the Cd₀.₄₃₇₅Mg₀.₅₆₂₅Se₀.₆₂₅Te₀.₃₇₅/Al₀.₉₃₇₅Ga₀.₀₆₂₅Sb interface grown on InAs(001) was studied in ML-HSE06 with spin–orbit coupling (remark: this method failed a lab check), where its electron barrier from the first layer into the second equals 0.62 eV.